Estimated by a model fitted to DFT

When In on Ga's site next to Si on O's site in β-Ga2O3 (space group C2/m) is calculated with ML-HSE06 (remark: shallow levels aren't counted), the transition level above valence band (+2/0) is 2.5 eV. When Sn on Si's site next to Zn on Si's site in α-quartz SiO2 (space group P3221) is calculated with ML-predicted HSE06, the binding energy (positive if they attract) (between neutral defects) is 0.56 eV. When F on O's site next to interstitial Be in α-SnO (space group P4/nmm) is calculated with ML-predicted HSE06 (remark: shallow levels aren't counted), the transition level above valence band (+3/+1) is 0.54 eV. We ran surrogate r2SCAN on S migration by the interstitial mechanism in Y2O3 (space group Ia-3) (bixbyite, charge +2) and found that its migration barrier is 1.77 eV. We ran surrogate HSE06 on the Cl–Sn complex (ClO–SnZr) in monoclinic zirconium(IV) oxide (space group P21/c) and found that its binding energy (positive if they attract) (Cl_O(+3) + Sn_Zr(+1) → Cl_O–Sn_Zr(+4)) is -0.03 eV. When the C–Cl complex (C(Al)–Cl(i)) in α-aluminum(III) oxide (space group R-3c) is calculated with ML-HSE06, the binding energy (positive if they attract) (C_Al(+1) + Cl_i(-1) → C_Al–Cl_i(0)) is 3.63 eV. When diffusion of Al-site Ga via Al vacancies in zinc-blende aluminium arsenide (-3 charge state) is calculated with ML-predicted r2SCAN, the migration barrier is 1.93 eV. When S migration by the vacancy mechanism in CoSi2 (space group Fm-3m) (fluorite-type, on Si's site, paired with a vacancy of Si) is calculated with ML-r2SCAN, the migration barrier is 1.99 eV.